# Learned estimates of DFT results (not calculations)

Rh(111) bonded to SiC(10−10) (4H structure) was studied in ML-r²SCAN+rVV10 with HSE06 band edges, where its E<sub>c</sub> − E<sub>F</sub> at the interface equals 1.89 eV.
Co(0001) bonded to KTaO<sub>3</sub>(110) (cubic perovskite structure) was studied in ML-r²SCAN+rVV10 with HSE06 band edges, where its E<sub>c</sub> − E<sub>F</sub> at the interface equals -0.26 eV.
Within ML-r²SCAN+rVV10 with HSE06 band edges, Pt(111) bonded to MgTiO<sub>3</sub>(0001) (ilmenite structure) is found to have an E<sub>c</sub> − E<sub>F</sub> at the interface of 3.32 eV.
Within ML-r²SCAN+rVV10 with HSE06 band edges, Cu(001) on Li2SiO3(100) (lithium metasilicate structure) is found to have an E<sub>c</sub> − E<sub>F</sub> at the interface of 3.16 eV.
Ru(0001) bonded to MoO<sub>3</sub>(100) (molybdite structure) was studied in ML-r²SCAN+rVV10 with HSE06 band edges, where its E<sub>c</sub> − E<sub>F</sub> at the interface equals 0.40 eV.
K(110) bonded to TiO<sub>2</sub>(101) (anatase structure) was studied in ML-r²SCAN+rVV10 with HSE06 band edges, where its E<sub>c</sub> − E<sub>F</sub> at the interface equals -0.04 eV.
Within ML-r²SCAN+rVV10 with HSE06 band edges, Ir(001) on BaF2(111) (fluorite structure) is found to have an E<sub>c</sub> − E<sub>F</sub> at the interface of 4.16 eV.
Nb(110) on YF3(010) (β-YF3 structure) was studied in ML-r²SCAN+rVV10 with HSE06 band edges, where its E<sub>c</sub> − E<sub>F</sub> at the interface equals 3.25 eV.
Within ML-r²SCAN+rVV10 with HSE06 band edges, K(110) bonded to B<sub>2</sub>O<sub>3</sub>(01−11) (trigonal boria structure) is found to have an E<sub>c</sub> − E<sub>F</sub> at the interface of 1.36 eV.
Within ML-r²SCAN+rVV10 with HSE06 band edges, Bi(0001) on KCl(110) (rock salt structure) is found to have an E<sub>c</sub> − E<sub>F</sub> at the interface of 3.19 eV.
Zr(0001) bonded to WO<sub>3</sub>(010) (monoclinic tungsten trioxide structure) was studied in ML-r²SCAN+rVV10 with HSE06 band edges, where its E<sub>c</sub> − E<sub>F</sub> at the interface equals -0.03 eV.
Rh(001) bonded to NaCl(001) (rock salt structure) was studied in ML-r²SCAN+rVV10 with HSE06 band edges, where its E<sub>c</sub> − E<sub>F</sub> at the interface equals 2.67 eV.
Within ML-r²SCAN+rVV10 with HSE06 band edges, Sn(100) bonded to GeO<sub>2</sub>(110) (rutile structure) is found to have an E<sub>c</sub> − E<sub>F</sub> at the interface of 0.53 eV.
Au(001) bonded to BaSO<sub>4</sub>(100) (baryte structure) was studied in ML-r²SCAN+rVV10 with HSE06 band edges, where its E<sub>c</sub> − E<sub>F</sub> at the interface equals 3.92 eV.
Within ML-r²SCAN+rVV10 with HSE06 band edges, Pb(111) bonded to SrSnO<sub>3</sub>(001) (orthorhombic perovskite structure) is found to have an E<sub>c</sub> − E<sub>F</sub> at the interface of 0.25 eV.
Pt(001) on WO3(−101) (monoclinic tungsten trioxide structure) was studied in ML-r²SCAN+rVV10 with HSE06 band edges, where its E<sub>c</sub> − E<sub>F</sub> at the interface equals 0.11 eV.